{"compound": "amorphous Al50Hf28Si22 oxide", "method": "ML-r²SCAN+rVV10", "remark": "a learned potential made the glass", "formation energy [eV atom⁻¹]": -3.3}
{"compound": "amorphous Al₀.₈₃Lu₀.₁₇O₁.₅", "method": "ML-r²SCAN+rVV10", "remark": "a learned potential made the glass", "formation energy [eV atom⁻¹]": -3.3}
{"compound": "HfRhAu₂", "space_group": "P4/nmm, #129", "method": "ML-DFT (r2SCAN)", "estimated energy gap [eV]": 0.0}
{"compound": "CuNbOs", "space_group": "I4/mmm, #139", "method": "ML-DFT (r2SCAN)", "shear modulus of elasticity [GPa]": 89}